# Surrogate-model predictions for known or invented materials (not calculations)

ML-r²SCAN+rVV10 predicts that Pb(001) bonded to Li2O(110) (remark: this method failed a lab check) has a work of separation (WoS) of 0.48 J m⁻².

ML-r²SCAN+rVV10 with HSE06 band edges predicts that P4/mmm TaRu(111) on P-3m1 Ge2Sb2Te5(0001) (remark: this method failed a lab check) has an electron injection barrier of 0.11 eV.

ML-r²SCAN predicts that SrHfAsN in P4/nmm has a static k value of 21.6.

ML-r²SCAN+rVV10 predicts that the As(01-12)/single-layer MoSi2N4 junction has a Wad (unrelaxed) of 0.32 J m⁻².